Output of a DFT surrogate for real and hypothetical materials:

ML-r²SCAN with HSE06 band edges run on Li4SrP2 [R-3m, rhombohedral], Mg_{Li} defect, at the allowed chemical potentials that minimize its formation energy (remark: further charges may be stable) finished: formation energy with Fermi level at valence band top (charge 0) = 0.6 eV
ML-r²SCAN shifted to the HSE06 gap run on ZrTeO5 [C2/c, monoclinic] finished: onset of direct absorption at 1 per μm = 4.6 eV
ML-DFT-r2SCAN run on Cr3Mg12Ru [P4/mmm, tetragonal] finished: states at Fermi level = 0.34 per eV per atom
ML-r²SCAN+rVV10 run on hexagonal MnAs(10-10)/δ-NbN(100) finished: contact potential = 1.9 eV